Neural-network predictions for possibly hypothetical materials (not first-principles results):

We ran ML-DFT-r2SCAN on InCu3Sr2 (space group P4/mmm) and found that its elastic stiffness constant C12 is 30 GPa.
We ran ML-r2SCAN+rVV10 on Bi2BaS4 (space group P-6) and found that its elastic stiffness constant C12 is 33 GPa.
When Cs2Na3InO4 (space group C2/c) is calculated with ML-DFT-r2SCAN, the elastic stiffness constant C12 is 29 GPa.
When La8As3P3O (space group R-3m) is calculated with ML-r2SCAN+rVV10, the elastic stiffness constant C12 is 37 GPa.
When AgNiCa2 (space group Cmcm) is calculated with ML-DFT-r2SCAN, the elastic stiffness constant C12 is 30 GPa.
We ran ML-DFT-r2SCAN on Al3Pm (space group P63/mmc) and found that its elastic stiffness constant C12 is 48 GPa.
We ran ML-DFT-r2SCAN on Ni12VGe3 (space group R-3m) and found that its elastic stiffness constant C12 is 171 GPa.
We ran ML-DFT-r2SCAN on ScMnAu2 (space group P4/mmm) and found that its elastic stiffness constant C12 is 100 GPa.
We ran ML-DFT-r2SCAN on Sn3MnCo2Ga3 (space group P-62m) and found that its elastic stiffness constant C12 is 61 GPa.
When PtLi2Ge (space group P21/m) is calculated with ML-DFT-r2SCAN, the elastic stiffness constant C12 is 55 GPa.
When Ba3Ta2MoO9 (space group P-3m1) is calculated with ML-r2SCAN+U, the elastic stiffness constant C12 is 108 GPa.
When Ca4Mg8Al6Zn2Ni5 (space group P1) is calculated with ML-DFT-r2SCAN, the elastic stiffness constant C12 is 39 GPa.